# Properties predicted by machine learning (not simulated directly)

ML-r2SCAN+rVV10 run on C₉H₁₃NO₃S₂ (Pmn2₁, #31) finished: shear modulus = 5.5 GPa
ML-r2SCAN+rVV10 run on a-Sb₄₀Ge₄₃Se₁₇ (remark: a learned potential made the glass) finished: density = 5.56 g/cm^3
ML-r2SCAN run on ScTiCoRu (P-1) finished: enthalpy of formation = -0.50 eV atom⁻¹
ML-r2SCAN run on amorphous 34Ta₂O₅–58.2SiO₂–7.8Y₂O₃ (mol%) (remark: a learned potential made the glass) finished: formation energy = -3.03 eV atom⁻¹
ML-r2SCAN run on Cd₄Np₂O₉ (P-3m1, #164) finished: enthalpy of formation = -2.18 eV atom⁻¹
ML-r2SCAN+rVV10 run on FeBa₆Ru₄S₁₂ (I-43m, #217) finished: bulk modulus B = 58 GPa
ML-r2SCAN run on amorphous 73.4SiO₂–21.5La₂O₃–5.1Al₂O₃ (mol%) (remark: a learned potential made the glass) finished: predicted E_gap (incl. tail states) = 4.53 eV
ML-r2SCAN+rVV10 run on CdZn3Te4 (P-43m) finished: bulk modulus B = 48.9 GPa
an ML model of a dielectric-dependent hybrid + SOC run on NaNbO₃/LaAl₀.₇₅Y₀.₂₅O₃ interface, (001) orientation, at the in-plane lattice constant of AgTaO₃ (remark: this method failed a lab check) finished: valence band lineup (NaNbO₃ measured from LaAl₀.₇₅Y₀.₂₅O₃) = 0.00 eV
ML-r2SCAN run on solid solution of yttrium in silver at a temperature of 600 K finished: grain-boundary segregation free energy ΔG_seg = -0.40 eV
ML-r2SCAN run on YCdGa2P2 (P-3m1) finished: bulk modulus B = 61 GPa
ML-r2SCAN run on KRb₂As₂PF₁₈ (P-1, #2) (remark: without LO-TO splitting) finished: ω_max(Γ) = 842 cm^-1
ML-r2SCAN run on amorphous SiO2/HfO2 with an oxide layer of 75% Ba and 25% P (remark: a learned potential made the glass; this method failed a lab check; the HfO2 is largely crystalline) finished: ΔVth = -1.180 V
ML-r2SCAN+rVV10 run on a-Ge₂₅In₂₄Sb₁₅Se₃₆ (remark: a learned potential made the glass) finished: density = 5.57 g/cm^3
ML-evGW0 run on NaCa₂AlSe₄ (Pmn2₁, #31) finished: predicted E_gap = 4.69 eV
ML-r2SCAN+rVV10 run on K₂SiS₄ (010) surface (C2/m, #12) finished: ionisation energy = 4.66 eV
ML-r2SCAN+U run on K₂Ba₂FeNb₃O₁₂ (R3m, #160) finished: predicted E_gap = 2.24 eV
ML-r2SCAN run on solid solution of sodium in aluminum at a temperature of 700 K finished: grain-boundary segregation free energy ΔG_seg = -0.77 eV
ML-r2SCAN+rVV10 run on PtHf₂S₅ (P-1, #2) finished: bulk modulus B = 47.1 GPa
ML-r2SCAN run on MgZrH₄ (I4₁/amd, #141) finished: bulk modulus B = 99 GPa
ML-r2SCAN run on LuAgS₂ (I4₁/amd, #141) finished: enthalpy of formation = -1.48 eV atom⁻¹
ML-r2SCAN run on amorphous 29.1Ga₂O₃–33.8WO₃–31.1GeO₂–6.1In₂O₃ (mol%) (remark: a learned potential made the glass) finished: static dielectric constant = 9.2
ML-r2SCAN run on ScNi/SiGe(110) finished: interface energy = -0.57 J/m2
ML-r2SCAN+rVV10 run on Fm-3m ScSe(100) on Pnma Ni3B(010) (remark: this method failed a lab check) finished: work of separation (WoS) = 2.95 J/m2
ML-r2SCAN+rVV10, quasi-harmonic to first order run on MgBiO₂Cl (I4mm, #107) finished: mean linear thermal expansion coefficient at 300 K from r2SCAN = 15.6 ppm/°C
ML-r2SCAN run on Pd3P on Si(111) finished: interface energy = -0.13 J/m2
an ML model of a learned potential run on a-Ga₀.₆₃Mg₀.₃₇O₁.₁₂₇N₀.₁₂₅ finished: density = 3.83 g/cm^3
ML-r2SCAN with HSE06 band edges run on zinc blende MgS, chlorine-for-sulfur substitution (remark: further charges may be stable) finished: (0/+1) donor level above the valence band = 4.25 eV
ML-r2SCAN+rVV10 run on a-Mg₃₃Sb₅S₃₁Te₃₁ (remark: a learned potential made the glass) finished: density = 4.11 g/cm^3
ML-r2SCAN+rVV10 run on anti-K2NiF4-type Ca₄P₂O(001)/tetragonal SnO₂(100) (remark: this method failed a lab check) finished: work of separation (WoS) = 1.21 J/m2
ML-HSE06 run on Mg2ZnS3 (Imm2), (100) surface, from the bulk band edges finished: ionisation energy = 7.05 eV